- La2CdSb (Amm2, #38): ML-DFT-r2SCAN imaginary part of the dielectric constant due to interband transitions at 0.75 eV 24.1
- LaRuRhGa2 (I-4m2): ML-DFT-r2SCAN rms band velocity at the Fermi level 3.98 ×10⁵ m/s